Compound; Functional; Result
orthorhombic CaTiO3 (010) grown on monoclinic Nb2O5 (100); ML-r2SCAN+rVV10 with HSE06 band edges; VBO (CaTiO3 relative to Nb2O5) 0.25 eV
VAu2 contact to F-terminated diamond (110); ML-r2SCAN; areal energy density of the interface -3.80 J/m²